crystal & symmetry & functional & remark & result \\
\hline
Na3In2AlTe6 & I-42d & ML-r²SCAN+rVV10 & - & enthalpy of formation -0.75 eV/atom \\
Y2Cu3O6 & C2/m & ML-HSEsol & - & high-frequency dielectric constant ε$_{∞}$ 4.53 \\
La$_{4}$Ga$_{2}$O$_{9}$ cuspidine & - & ML-r²SCANh & - & total (electronic + ionic) dielectric constant 16.3 \\
CoSi$_{2}$(111)/GeAsSe(001) & - & ML-r²SCAN+rVV10 & this method failed a lab check & W$_{sep}$ 0.51 J/m^2 \\
orthorhombic Ta$_{8}$MoGa$_{2}$Si & Cccm & ML-r²SCAN & - & enthalpy of formation -0.25 eV/atom \\
tetragonal Ca$_{2}$Cu$_{4}$ZnGe$_{3}$ & P$\bar{4}$m2 & ML-r²SCAN & - & enthalpy of formation -0.35 eV/atom \\
tetragonal Ag$_{2}$MgGeS$_{4}$ & I$\bar{4}$ & ML-HSE06+D3 & - & predicted VBM–CBM gap 2.50 eV \\
a-Pb$_{0.62}$Hf$_{0.38}$O$_{1.38}$ & - & ML-r²SCAN & a learned potential made the glass & static dielectric constant 21.1 \\
orthorhombic Zn$_{2}$BeO$_{3}$ & Imm2 & ML-HSE & - & high-frequency dielectric constant ε$_{∞}$ 3.50 \\
MgAg/H-terminated diamond(110) interface & - & ML-r²SCAN & - & interfacial energy -0.02 J/m^2 \\
Sn2P2S & Cmc21 & ML-r²SCAN+rVV10 & - & predicted VBM–CBM gap 0.87 eV \\
tetragonal ordered Sr$_{0.8}$Ba$_{0.2}$O & I4/m & ML-r²SCAN & - & average lattice thermal conductivity κ$_{L}$ at 300 K without isotope scattering (Boltzmann transport equation, r2SCAN) 4.2 W m⁻¹ K⁻¹ \\
monoclinic PbMg(SO$_{4}$)$_{2}$ & C2/m & ML-HSE & - & predicted VBM–CBM gap 6.29 eV \\
orthorhombic CsSi$_{21}$As$_{3}$ & Cmm2 & ML-r²SCAN & - & enthalpy of formation -0.03 eV/atom \\
Zr$_{3}$In/AlGaN$_{2}$(0001) interface & - & ML-r²SCAN with HSE06 band edges & this method failed a lab check & electron barrier height 1.30 eV \\
a-Ag$_{14}$Ge$_{51}$P$_{35}$ & - & ML-r²SCAN+rVV10 & a learned potential made the glass & mass density 5.21 g/cm³ \\